These calculated values have been blurred a little, so none is exact.

The approximate r²SCAN functional places the work of adhesion W_ad for rigid separation for largely disordered TlW on amorphous ZrO2 with 2 O/nm² between them (remark: a learned potential made the glass) at 1.4 J m⁻².
Note that the approximate r²SCAN work of adhesion W_ad for rigid separation for crystalline Zr3HfC4/amorphous ZrO2, interfacial oxygen 7 nm⁻² (remark: a learned potential made the glass) is 2.27 J m⁻².
Q: What is the approximate r²SCAN work of adhesion W_ad for rigid separation for CuMo on amorphous Al2O3 (remark: a learned potential made the glass)? A: about 1.37 J m⁻².
Within the approximate r²SCAN+rVV10 approximation, the work of adhesion W_adh for rigid separation for monolayer MoSSe (S side down) on Td-MoTe2 takes the value 0.2 J m⁻².
Checked the approximate r²SCAN+rVV10 work of adhesion W_adh for rigid separation for ZrNCl monolayer supported on VSe2 and got about 0.74 J m⁻².
We report the approximate r²SCAN+rVV10 work of adhesion W_adh for rigid separation for α-In2Se3 monolayer (tetrahedral In down) supported on Pt(100) (remark: the sheet didn't stay whole) as 2.8 J m⁻².
